Estimated by a model fitted to DFT

CoAl(110) bonded to SrMoO3(110) | surrogate r²SCAN+rVV10 (remark: this method has passed no lab check, and failed one on pairs that react) | interface separation energy: 1.9 J/m^2
P-3m1 NiTe2(0001) on I41/amd YPO4(110) | surrogate r²SCAN+rVV10 (remark: this method failed a lab check: work of separation) | work of separation per unit area: 0.3 J/m^2
Pt(111) on top of V3B2(110) | surrogate r²SCAN+rVV10 | work of separation per unit area: 6.2 J/m^2
TaIr3(111) on top of SrHg(111) | surrogate r²SCAN+rVV10 | work of separation per unit area: 2.6 J/m^2
CaTiO3(001) on top of PbTe(110) | surrogate r²SCAN+rVV10 | work of separation per unit area: 0.5 J/m^2
ScSi(010) on top of CaSO4(100) | surrogate r²SCAN+rVV10 (remark: this method failed a lab check: work of separation) | work of separation per unit area: 0.7 J/m^2
Pnma MoO3(100) on F-43m CuCl(110) | surrogate r²SCAN+rVV10 | work of separation per unit area: 0.5 J/m^2
Cs2O(0001) on top of CaCd2P2(0001) | surrogate r²SCAN+rVV10 | work of separation per unit area: 0.4 J/m^2
BaAgSb(10-12) on top of MgV2O6(001) | surrogate r²SCAN+rVV10 | work of separation per unit area: 1.1 J/m^2
TiSe(10-10) on top of hexagonal NbN(10-11) | surrogate r²SCAN+rVV10 | work of separation per unit area: 2 J/m^2
I4/mmm WSi2(001) on I4/mmm SnF4(001) | surrogate r²SCAN+rVV10 (remark: this method failed a lab check: work of separation) | work of separation per unit area: 1.5 J/m^2
HfIr3(100) on top of TmAu(110) | surrogate r²SCAN+rVV10 | work of separation per unit area: 4.2 J/m^2
ScNi2(111) on top of TaB2(0001) | surrogate r²SCAN+rVV10 | work of separation per unit area: 5.1 J/m^2
VH2(111) on top of AlN(0001)B | surrogate r²SCAN+rVV10 (remark: this method failed a lab check: work of separation) | work of separation per unit area: 3.1 J/m^2
BeS(110) on top of AlSb(110) | surrogate r²SCAN+rVV10 | work of separation per unit area: 0.2 J/m^2
Pm-3m ScPt3(111) on Pnma NdBO3(011) | surrogate r²SCAN+rVV10 (remark: this method failed a lab check: work of separation) | work of separation per unit area: 1.5 J/m^2